These calculated values have been blurred a little, so none is exact.

According to approximate r²SCAN+rVV10 with HSE06 band edges, the electron barrier from the lower sheet into the upper for a bilayer with HfS₃ on top of MoS₂ equals about -0.41 eV.
Density functional theory with approximate r²SCAN+rVV10 with HSE06 band edges puts the electron barrier from the lower sheet into the upper for a bilayer with HfNBr on top of SnS at -0.7 eV.
The approximate r²SCAN+rVV10 with HSE06 band edges electron barrier from the lower sheet into the upper for PtSSe on WSe2 is about -0.44 eV.
Going by approximate r²SCAN+rVV10 with HSE06 band edges, the electron barrier from the lower sheet into the upper for a bilayer with Mo₀.₇₅W₀.₂₅S₂ on top of WS₂ should be about -0.2 eV.
The electron barrier from the lower sheet into the upper obtained with approximate r²SCAN+rVV10 with HSE06 band edges for a bilayer with PtS₂ on top of Mo₀.₅W₀.₅Te₂ is about -0.66 eV.
Property: electron barrier from the lower sheet into the upper; system: PtSe2 on WTeS; approximate r²SCAN+rVV10 with HSE06 band edges value: 0.44 eV.
The approximate r²SCAN+rVV10 with HSE06 band edges number for the electron barrier from the lower sheet into the upper of a bilayer with BN on top of Cu₂WS₄ is 2.55 eV.
Approximate r²SCAN+rVV10 with HSE06 band edges | a bilayer with GeS on top of MoS₂ | electron barrier from the lower sheet into the upper | 1.27 eV
We report the approximate r²SCAN+rVV10 with HSE06 band edges electron barrier from the lower sheet into the upper for a bilayer with BiITe on top of PtSe₂ as about -0.8 eV.
